a-Y-Si-Sr-O (cation ratio Y:Si:Sr = 47:42:11); ML-DFT-r2SCAN (remark: a learned potential made the glass); predicted gap with tail states 4.51 eV
amorphous Cr52Sc24Si24 oxide; ML-DFT-r2SCAN (remark: a learned potential made the glass); predicted gap with tail states 2.54 eV
amorphous Si62Al29La9 oxynitride with 30% N; ML-DFT-HSE06 (remark: a learned potential made the glass); predicted gap with tail states 4.47 eV
a-Al22.6Si13.1Sr2Sc2O51.3N9.1; ML-DFT-r2SCAN (remark: a learned potential made the glass); predicted gap with tail states 3.56 eV
amorphous Ta49Si46Y5 oxide; ML-DFT-HSE06 (remark: a learned potential made the glass); predicted gap with tail states 5.01 eV
melt-quenched amorphous Si₀.₃₈Ta₀.₃₃Al₀.₂₉OxNy (N/(N+O) = 0.4); ML-DFT-HSE06 (remark: a learned potential made the glass); predicted gap with tail states 3.45 eV
a-Mg38.7Sc12.9O29N19.4; ML-DFT-HSE06 (remark: a learned potential made the glass); predicted gap with tail states 3.02 eV
a-B40.6O56.4N3; ML-DFT-r2SCAN (remark: a learned potential made the glass); predicted gap with tail states 4.38 eV
a-Al-Ta-Y-Si-O (cation ratio Al:Ta:Y:Si = 50:20:18:12); ML-DFT-r2SCAN (remark: a learned potential made the glass); predicted gap with tail states 4.07 eV
gallium-arsenic metallic glass (88 at.% Ga and 12 at.% As); ML-r2SCAN+D3 (remark: a learned potential made the glass); predicted gap without tail states 1.73 eV
amorphous Si84Mg16 oxide; ML-DFT-HSE06 (remark: a learned potential made the glass); predicted gap with tail states 5.74 eV
amorphous Si83Ta10La7 oxynitride with 22% N; ML-DFT-r2SCAN (remark: a learned potential made the glass); predicted gap with tail states 2.83 eV
a-Si19.9Ta10.8Al3O55.6N10.6; ML-DFT-HSE06 (remark: a learned potential made the glass); predicted gap with tail states 3.79 eV
a-Si-Ta-Al-O (cation ratio Si:Ta:Al = 61:28:11); ML-DFT-HSE06 (remark: a learned potential made the glass); predicted gap with tail states 5.02 eV
a-Si17.1Ta11.6Mg7.6O49N14.6; ML-DFT-r2SCAN (remark: a learned potential made the glass); predicted gap with tail states 2.83 eV
amorphous Sb24Te62Se14; ML-r2SCAN+D3 (remark: a learned potential made the glass); predicted gap without tail states 0.90 eV
a-Mg-Sr-Si-O (cation ratio Mg:Sr:Si = 51:29:20); ML-DFT-r2SCAN (remark: a learned potential made the glass); predicted gap with tail states 3.74 eV
amorphous germanium-selenium (22 at.% Ge and 78 at.% Se); ML-r2SCAN+D3 (remark: a learned potential made the glass); predicted gap without tail states 1.77 eV
amorphous gallium-arsenic-selenium (7 at.% Ga, 30 at.% As and 63 at.% Se); ML-DFT-HSE06 (remark: a learned potential made the glass); predicted gap without tail states 2.10 eV
amorphous Ta51Sb49 oxide; ML-DFT-r2SCAN (remark: a learned potential made the glass); predicted gap with tail states 3.14 eV
amorphous Y52Sc21Sr20Si7 oxide; ML-DFT-HSE06 (remark: a learned potential made the glass); predicted gap with tail states 4.85 eV
a-Si-Al-O (cation ratio Si:Al = 73:27); ML-DFT-HSE06 (remark: a learned potential made the glass); predicted gap with tail states 6.00 eV
amorphous Si79Sc15Ta6 oxynitride with 6% N; ML-DFT-r2SCAN (remark: a learned potential made the glass); predicted gap with tail states 3.72 eV
amorphous As55Ta39La6 oxide; ML-DFT-r2SCAN (remark: a learned potential made the glass); predicted gap with tail states 3.53 eV
amorphous germanium-arsenic-tellurium-selenium (20 at.% Ge, 42 at.% As, 32 at.% Te and 6 at.% Se); ML-r2SCAN+D3 (remark: a learned potential made the glass); predicted gap without tail states 1.12 eV
amorphous As67Al33 oxynitride with 12% N; ML-DFT-r2SCAN (remark: a learned potential made the glass); predicted gap with tail states 2.99 eV
amorphous germanium-silicon-arsenic-selenium (20 at.% Ge, 14 at.% Si, 24 at.% As and 42 at.% Se); ML-r2SCAN+D3 (remark: a learned potential made the glass); predicted gap without tail states 1.57 eV
amorphous germanium-tellurium-selenium (27 at.% Ge, 61 at.% Te and 12 at.% Se); ML-r2SCAN+D3 (remark: a learned potential made the glass); predicted gap without tail states 1.00 eV
a-Al-Si-La-Sc-O (cation ratio Al:Si:La:Sc = 46:29:16:9); ML-DFT-HSE06 (remark: a learned potential made the glass); predicted gap with tail states 5.57 eV
amorphous germanium-antimony-sulfur (20 at.% Ge, 9 at.% Sb and 71 at.% S); ML-r2SCAN+D3 (remark: a learned potential made the glass); predicted gap without tail states 2.25 eV
a-Al-Si-La-O (cation ratio Al:Si:La = 57:32:11); ML-DFT-r2SCAN (remark: a learned potential made the glass); predicted gap with tail states 4.26 eV
amorphous arsenic-tellurium (23 at.% As and 77 at.% Te); ML-r2SCAN+D3 (remark: a learned potential made the glass); predicted gap without tail states 0.89 eV